Learned estimates of DFT results for known or invented materials.

Calculations on LaSAt in Pnma with ML-r2SCAN+rVV10 yield a formation energy per atom including spin-orbit coupling of -2.0 eV/atom. Calculations on BaSrLi₂Zr₆In₂ in Fmm2 with ML-r2SCAN+rVV10 (remark: probably metallic, and in good metals electrons carry most of the heat) yield a glass limit of κ_lat of 0.52 W/m·K. Calculations on manganese incorporated on the gallium sublattice in AgCd₂GaSe₄ in I-42m (at the defect's most favorable μ limit) with ML-r2SCAN+rVV10 with HSE06 band edges (remark: further charges may be stable) yield a defect formation energy at the valence band maximum (q = -1) of 1.2 eV. With ML-r2SCAN+rVV10, we obtain for GaGe₂SbPd₂ in P6₃/mmc a mean sound velocity vm of 1.8 km/s. Calculations on AlAu₃ in P4/mmm with ML-DFT (r2SCAN) yield a reflectivity at 450 nm of 60 %. With ML-DFT (r2SCAN), we obtain for Ra₃SbFe₆ in R-3 a saturation magnetic polarisation Js of 0.26 T. With ML-DFT (r2SCAN), we obtain for V₄SiRu₈Rh₂ in Cmme a spin polarization P of the electric current of 5 %. Calculations on LaMg₈Ni₄ in I4/mmm with ML-DFT (r2SCAN) yield a maximum atomic magnetic moment μ_max of 0.34 Bohr magnetons.